Machine-learning estimates, not calculations

When the nearest-neighbour configuration of the Cl_i defect and a single C atom replacing In in bixbyite In2O3 is calculated with ML-HSE06, the binding energy for all-neutral constituents is 1.09 eV. We ran ML-predicted HSE06 on S on the Ge site next to a N_i interstitial in diamond-cubic Ge and found that its binding energy (positive if they attract) (Fermi level at the conduction band's bottom) is 1.22 eV. We ran estimated HSE06 on F substituting for P beside substitutional Ba on the In sublattice in zinc-blende InP (F-43m) and found that its association energy for Ba_In(-1) + F_P(0) → Ba_In–F_P(-1) is 1.37 eV. We ran ML-estimated HSE06 on the Cl_As-Sr_Ga complex in zinc-blende GaAs and found that its binding energy of the neutral pair is 2.06 eV. When Na in place of one Ge atom next to Zn on the Ge site in quartz-type GeO2 is calculated with surrogate HSE06, the charge-conserving binding energy for Na_Ge(-1) + Zn_Ge(-2) → Na_Ge–Zn_Ge(-3) is -0.19 eV. We ran ML-estimated HSE06 on a Mn substitutional on Zr neighboring the vanadium interstitial in monoclinic ZrO2 and found that its association energy (Mn_{Zr}[0] + vanadium_{i}[3+] -> (Mn_{Zr}–vanadium_{i})[3+], energy cost of separating the pair) is 0.4 eV. When the Ca_Ga-Be_i complex in β-Ga2O3 (C2/m) is calculated with estimated HSE06, the binding energy for Ca_Ga(0) + Be_i(+2) → Ca_Ga–Be_i(+2) is 0.54 eV. We ran surrogate HSE06 on a nearest-neighbor pair of interstitial manganese and substitutional fluorine on the oxygen sublattice in polar orthorhombic HfO2 and found that its pair binding energy at total charge +3 is -0.32 eV. We ran estimated HSE06 on B occupying one Si site in the first coordination shell of the Li interstitial in β-Si3N4 and found that its fixed-charge binding energy (q = +1) is 0.47 eV. When a complex of Sb substituting for Si and an extra Cr atom between lattice sites at nearest-neighbour separation in silicon is calculated with ML-estimated HSE06, the binding energy evaluated at the valence band's top is -0.36 eV. When the As_O-F_i pair in Si2N2O (Cmc21) is calculated with estimated HSE06, the binding energy evaluated at mid-gap is 0.42 eV. We ran ML-estimated HSE06 on a Si_La substitution beside substitutional Li on the La sublattice in rhombohedral perovskite LaAlO3 and found that its binding energy (positive if they attract) (Li_La(0) + Si_La(+1) → Li_La–Si_La(+1)) is 0.89 eV. When rhenium in place of one indium atom next to a nitrogen atom at an interstitial site in crystalline InGaZnO4, with Ga and Zn ordered in rows is calculated with surrogate HSE06, the binding energy (positive if they attract) (Re_In(+1) + N_i(-1) → Re_In–N_i(0)) is 1.3 eV. When silver replacing an aluminum atom next to a titanium atom occupying an aluminum site in sapphire (Al2O3) is calculated with ML-estimated HSE06, the energy lowering upon pairing, Ag_Al(-2) + Ti_Al(0) → Ag_Al–Ti_Al(-2) is 0.24 eV. When Bi on the Si sublattice with Al substituting for Ge as its nearest neighbour in zinc-blende SiGe (F-43m) (an ordered alloy) is calculated with ML-HSE06, the binding energy with pair and constituents neutral is 1.72 eV. We ran ML-estimated HSE06 on a K atom at an interstitial site paired with interstitial Na in low quartz (SiO2) and found that its binding energy (attraction positive) for K_i(-1) + Na_i(+1) → K_i–Na_i(0) is 1.94 eV. We ran surrogate HSE06 on W occupying one Al site next to the Zr_Al substitutional defect in wurtzite AlN (P63mc) and found that its energy released by the reaction W_Al(+3) + Zr_Al(+1) → W_Al–Zr_Al(+4) is -1.58 eV. When B occupying one Zn site immediately neighbouring Mo on the Zn sublattice in wurtzite ZnO is calculated with surrogate HSE06, the binding energy (positive if they attract) (Fermi level at the conduction band's bottom) is 0.03 eV. When gallium at a magnesium site paired with tin in place of one magnesium atom in rock-salt MgO is calculated with estimated HSE06, the complex binding energy with E_F at the conduction band's bottom is 0.3 eV. When Te on N's site next to interstitial N in wurtzite GaN is calculated with surrogate HSE06, the defect-pair binding energy for Te_N(+1) + N_i(0) → Te_N–N_i(+1) is -0.35 eV. We ran ML-predicted HSE06 on an iron atom at an interstitial site beside lutetium in place of one zinc atom in zinc-blende ZnS and found that its binding energy for Lu_Zn(+1) + Fe_i(+2) → Lu_Zn–Fe_i(+3) is -0.76 eV. When Be in place of one Y atom next to a Ta atom occupying an Y site in cubic Y2O3 is calculated with surrogate HSE06, the binding energy (attraction positive) for Be_Y(0) + Ta_Y(+2) → Be_Y–Ta_Y(+2) is 0.52 eV. When phosphorus replacing a silicon atom paired with a Li_i interstitial in 4H-SiC is calculated with ML-predicted HSE06, the pair binding energy (P_Si(+1) + Li_i(-1) → P_Si–Li_i(0)) is 0.97 eV. When B on Mo's site next to Y on Mo's site in 2H-MoS2 (P63/mmc) is calculated with ML-predicted HSE06, the binding energy (positive if they attract) (B_Mo(0) + Y_Mo(-1) → B_Mo–Y_Mo(-1)) is 1.15 eV. When Ge on Ti's site next to interstitial N in tetragonal SrTiO3 (I4/mcm) is calculated with estimated HSE06, the binding energy (positive if they attract) (between neutral defects) is -0.02 eV. We ran surrogate HSE06 on I at a site normally held by O and P occupying one Zr site side by side in Hf0.5Zr0.5O2 in hafnia's polar orthorhombic form, with Hf and Zr in alternate (001) planes and found that its energy lowering upon pairing, I_O(+5) + P_Zr(+2) + h⁺ → I_O–P_Zr(+8) is 0.76 eV. We ran estimated HSE06 on a vacant oxygen site beside rhenium on the tin site in rutile SnO2 (P42/mnm) and found that its defect-pair binding energy for Re_Sn(+1) + v_O(0) + e⁻ → Re_Sn–v_O(0) is 0.4 eV. We ran surrogate HSE06 on the first-neighbour pair formed by an interstitial Te atom and an extra Cr atom between lattice sites in ZnTe (F-43m) and found that its binding energy for all-neutral constituents is 0.5 eV. We ran ML-estimated HSE06 on a C_Te substitution paired with a vacancy on the cadmium site in zinc-blende CdTe and found that its binding energy (positive if they attract) (Fermi level at the valence band's top) is 1.23 eV. When a complex of a carbon substitutional on boron and a vanadium interstitial in hexagonal BN is calculated with ML-predicted HSE06, the binding energy Eb for p-type limit, EF = Ev (energy cost of separating the pair) is -1.72 eV.